Approximate values from a learned model

ML-r2SCAN+U+rVV10 shifted to the HSE06 gap run on LiFe2Cl6 [C2] finished: long-wavelength refractive index = 1.9
ML-r2SCAN shifted to the HSE06 gap run on Li2ZnZrO4 [Pc, No. 7] finished: long-wavelength refractive index = 1.8
ML-r2SCAN+rVV10 shifted to the HSE06 gap run on C5H4Bi2Se4Cu [P21/c, No. 14] finished: long-wavelength refractive index = 2.8
ML-r2SCAN+rVV10 shifted to the HSE06 gap run on Cs4Rb8Br9Cl3 [P-1, No. 2] finished: long-wavelength refractive index = 1.59
ML-r2SCAN shifted to the HSE06 gap run on CF4 [I-43m, No. 217] finished: long-wavelength refractive index = 1.37
ML-r2SCAN+rVV10 shifted to the HSE06 gap run on Ge13H10N2O6 [P-1] finished: long-wavelength refractive index = 2.2
ML-r2SCAN+rVV10 shifted to the HSE06 gap run on AuGaSe2 [P42/m] finished: long-wavelength refractive index = 2.4
ML-r2SCAN shifted to the HSE06 gap run on YPaTi2O8 [I-4m2, No. 119] finished: long-wavelength refractive index = 2.1
ML-r2SCAN+rVV10 shifted to the HSE06 gap run on K3ScSb2 [Ibam, No. 72] finished: long-wavelength refractive index = 2.5
ML-r2SCAN shifted to the HSE06 gap+SOC run on Na(NH3)I [Ibam, No. 72] finished: long-wavelength refractive index = 1.7
ML-r2SCAN+U shifted to the HSE06 gap run on LiPtP3O9 [Cm] finished: long-wavelength refractive index = 1.7
ML-r2SCAN+U shifted to the HSE06 gap run on Ni2GeRe2TeO14 [P-31c, No. 163] finished: long-wavelength refractive index = 2.0
ML-r2SCAN shifted to the HSE06 gap run on LiNO3 [R-3c, No. 167] finished: long-wavelength refractive index = 1.7
ML-r2SCAN+rVV10 shifted to the HSE06 gap run on C4H22Br3O10Pr [P-1] finished: long-wavelength refractive index = 1.6
ML-r2SCAN+U+rVV10 shifted to the HSE06 gap run on Rb2VI5 [Cm, No. 8] finished: long-wavelength refractive index = 2.0
ML-r2SCAN+rVV10 shifted to the HSE06 gap run on Na2SnI2Br4 [I4/mmm, No. 139] finished: long-wavelength refractive index = 2.0
ML-r2SCAN+rVV10 shifted to the HSE06 gap run on Ge7H11As3O2S [P-1, No. 2] finished: long-wavelength refractive index = 2.3
ML-r2SCAN shifted to the HSE06 gap run on ordered Na1.5Li0.5MnS3 [C2/m, No. 12] finished: long-wavelength refractive index = 3.0
ML-r2SCAN shifted to the HSE06 gap run on Ni2YNbO6 [Fm-3m, No. 225] finished: long-wavelength refractive index = 2.2
ML-r2SCAN shifted to the HSE06 gap run on CaZnF6 [P-31c, No. 163] finished: long-wavelength refractive index = 1.9
ML-r2SCAN+rVV10 shifted to the HSE06 gap run on ordered Ba0.75Ca0.25S [P4/mmm, No. 123] finished: long-wavelength refractive index = 2.1
ML-r2SCAN+rVV10 shifted to the HSE06 gap run on YbOI [P4/nmm, No. 129] finished: long-wavelength refractive index = 2.1
ML-r2SCAN+rVV10 shifted to the HSE06 gap run on Sn3Ga2S6 [P-3] finished: long-wavelength refractive index = 2.8
ML-r2SCAN shifted to the HSE06 gap run on BaCaB2O5 [P21/c, No. 14] finished: long-wavelength refractive index = 1.7
ML-r2SCAN+U shifted to the HSE06 gap run on SrUF6 [Fm-3m, No. 225] finished: long-wavelength refractive index = 1.37
ML-r2SCAN shifted to the HSE06 gap run on Y4O(PO4)2 [P21/c, No. 14] finished: long-wavelength refractive index = 1.9
ML-r2SCAN shifted to the HSE06 gap run on ScAlTeO6 [P42nm, No. 102] finished: long-wavelength refractive index = 1.9
ML-r2SCAN shifted to the HSE06 gap run on CdGa4O7 [Pmn21] finished: long-wavelength refractive index = 1.8
ML-r2SCAN+rVV10 shifted to the HSE06 gap run on FrKS2 [Imm2, No. 44] finished: long-wavelength refractive index = 1.8
ML-r2SCAN+rVV10 shifted to the HSE06 gap run on C9H12ClN3O4 [P-1] finished: long-wavelength refractive index = 1.8
ML-r2SCAN+U shifted to the HSE06 gap run on NaFe(TeO4)2 [C2/m, No. 12] finished: long-wavelength refractive index = 1.9
ML-r2SCAN+rVV10 shifted to the HSE06 gap run on Re3SCl4Br3 [P3m1, No. 156] finished: long-wavelength refractive index = 2.5